Estimates, from a fitted model

For each compound: ML-estimated bandgap [eV]; ML-estimated thermal conductivity k [W/(m K)]; ML-estimated melting point [K]
Lu0.36Tm0.64PO4: 8.28 6.5 1902
IrNF: 1.43 18 1283
Ce0.91Sm0.09O1.9: 3.19 8 2704
Al1.9Ga0.1O3 (space group C2/m, #12): 7.73 12 2093
Sn0.2Ca0.8S: 2.55 2.0 1835
Sr2GeO4: 5.08 2.6 2056
InCuGeTe4: 0.75 1.7 908
CuGa0.24In0.76Te2: 1.06 3.1 1040